Approximate values from a learned model for materials that may not exist (not simulated directly).

[ML-hybrid DFT (HSE06)] ordered KMg1.5CdHg0.5Br7 (1 0 -2) [Cc], from the bulk band edges: ionization potential (IP) = 7.51 eV
[ML-hybrid DFT (HSE06)] SiNb2O7 (0 1 0) [P2_1/m], from the bulk band edges: ionization potential (IP) = 9.30 eV
[ML-DFT (r2SCAN)] Ag2GeSeO2 [Cmc21], (221) surface, from the bulk band edges: ionization potential (IP) = 5.93 eV
[ML-DFT (r2SCAN)] BaNpF6 (barium neptunium fluoride) [C2/m], (1 0 0) facet, from the bulk band edges: ionization potential (IP) = 6.33 eV
[ML-DFT (r2SCAN)] ZnTa2N4 (zinc tantalum nitride) [Fd-3m], (1 1 1) facet, from the bulk band edges: ionization potential (IP) = 3.60 eV
[ML-hybrid DFT (HSE06)] Cs2Se3 (cesium selenide) [Cmc2_1], (1 0 0) facet, from the bulk band edges: ionization potential (IP) = 4.66 eV
[ML-hybrid DFT (HSE06)] ordered Mg0.25Zn0.75Si0.5Ge0.5N2 (1 1 1) [Cc], from the bulk band edges: ionization potential (IP) = 6.23 eV
[ML-hybrid DFT (HSE06)] AgPO2 (0001) [P-3m1], from the bulk band edges: ionization potential (IP) = 5.96 eV
[ML-r2SCAN+U] Rb3LuSb2O6 [P-3m1], (11-21) surface, from the bulk band edges: ionization potential (IP) = 4.18 eV
[ML-DFT (r2SCAN)] Ba3Sc(BO3)3 (11-26) [R-3], from the bulk band edges: ionization potential (IP) = 5.75 eV
[ML-hybrid DFT (HSE06)] MgTaO4 (magnesium tantalum oxide) [P-1], (1 1 0) facet, from the bulk band edges: ionization potential (IP) = 7.82 eV
[ML-DFT (r2SCAN)] C9H16N3O2P (0001) [P3], from the bulk band edges: ionization potential (IP) = 5.21 eV
[ML-DFT (r2SCAN)] SrAsF7 [P21/m], (100) surface, from the bulk band edges: ionization potential (IP) = 9.51 eV
[ML-DFT (r2SCAN)] LiZrRhGe [F-43m], (110) surface, from the bulk band edges: ionization potential (IP) = 3.53 eV
[ML-DFT (r2SCAN)] GeO2 (1 3 0) [Ibam], from the bulk band edges: ionization potential (IP) = 9.35 eV
[ML-r2SCAN+rVV10] Sr8Hg7BeS16 [P-1], (001) surface, from the bulk band edges: ionization potential (IP) = 5.93 eV
[ML-DFT (r2SCAN)] Sr11Pb4W3N12 (strontium lead tungsten nitride) [R3], (10-17) facet, from the bulk band edges: ionization potential (IP) = 2.89 eV
[ML-DFT (r2SCAN)] AgSb2O6 [C2/m], (10-1) surface, from the bulk band edges: ionization potential (IP) = 7.05 eV
[ML-DFT (r2SCAN)] C9H10ClNO (0 1 -1) [P-1], from the bulk band edges: ionization potential (IP) = 5.58 eV
[ML-hybrid DFT (HSE06)] Y2TiSnCl2O6 (0 1 0) [C2/m], from the bulk band edges: ionization potential (IP) = 8.08 eV
[ML-hybrid DFT (HSE06)] MgHfN2 [P-6], (12-30) surface, from the bulk band edges: ionization potential (IP) = 4.68 eV
[ML-hybrid DFT (HSE06)] Bi2SbF11 (01-18) [R-3m], from the bulk band edges: ionization potential (IP) = 9.92 eV
[ML-DFT (r2SCAN)] CdSiO3 (0 1 0) [C2/c], from the bulk band edges: ionization potential (IP) = 7.35 eV
[ML-hybrid DFT (HSE06)] La3ScCrS7 (lanthanum scandium chromium sulfide) [P2_1], (1 0 0) facet, from the bulk band edges: ionization potential (IP) = 4.50 eV